{"compound": "a-La–Al–Zr–O–N (17.4 at.% La, 15.4 at.% Al, 7.7 at.% Zr, 49.4 at.% O and 10.1 at.% N)", "method": "ML-r²SCAN+rVV10", "remark": "a learned potential made the glass", "elastic modulus [GPa]": 101}
{"compound": "amorphous 61.1Ga2O3-15.9Y2O3-23GeO2 (mol%)", "method": "ML-r²SCAN+rVV10", "remark": "a learned potential made the glass", "elastic modulus [GPa]": 107}
{"compound": "amorphous Co71Ca10P11Nb8", "method": "ML-DFT (r2SCAN)", "remark": "a learned potential made the glass; the modulus is about 15% above a fully relaxed glass's", "elastic modulus [GPa]": 116}
{"compound": "amorphous Mo67La33 oxide", "method": "ML-r²SCAN+rVV10", "remark": "a learned potential made the glass", "elastic modulus [GPa]": 49.5}
{"compound": "amorphous Ni68Zr20Fe12", "method": "ML-DFT (r2SCAN)", "remark": "a learned potential made the glass; the modulus is about 15% above a fully relaxed glass's", "elastic modulus [GPa]": 119}
{"compound": "amorphous Sb12Te53Se35", "method": "ML-r²SCAN+rVV10", "remark": "a learned potential made the glass", "elastic modulus [GPa]": 18.5}
{"compound": "amorphous Sb24La11Te65", "method": "ML-r²SCAN+rVV10", "remark": "a learned potential made the glass", "elastic modulus [GPa]": 23.1}
{"compound": "amorphous La52B48 at 2.644 g/cm³", "method": "ML-r²SCAN+rVV10", "remark": "a learned potential made the glass", "elastic modulus [GPa]": 72}
{"compound": "amorphous Ge67Sb11S15Bi7", "method": "ML-r²SCAN+rVV10", "remark": "a learned potential made the glass", "elastic modulus [GPa]": 57}
{"compound": "amorphous 34.2Sc2O3-65.8BaO (mol%)", "method": "ML-r²SCAN+rVV10", "remark": "a learned potential made the glass", "elastic modulus [GPa]": 64}
{"compound": "amorphous Nb82W18", "method": "ML-DFT (r2SCAN)", "remark": "a learned potential made the glass; the modulus is about 15% above a fully relaxed glass's", "elastic modulus [GPa]": 112}
{"compound": "amorphous Si17Ge17Te61Se5", "method": "ML-r²SCAN+rVV10", "remark": "a learned potential made the glass", "elastic modulus [GPa]": 18.8}
{"compound": "amorphous Si36As19S45", "method": "ML-r²SCAN+rVV10", "remark": "a learned potential made the glass", "elastic modulus [GPa]": 21.8}
{"compound": "amorphous Bi44Ni36Ta20 oxide", "method": "ML-r²SCAN+rVV10", "remark": "a learned potential made the glass", "elastic modulus [GPa]": 67}
{"compound": "amorphous B56P22Si12Ga10", "method": "ML-DFT (r2SCAN)", "remark": "a learned potential made the glass; the modulus is about 15% above a fully relaxed glass's", "elastic modulus [GPa]": 136}
{"compound": "amorphous Ta20Te47Si33", "method": "ML-r²SCAN+rVV10", "remark": "a learned potential made the glass", "elastic modulus [GPa]": 34.3}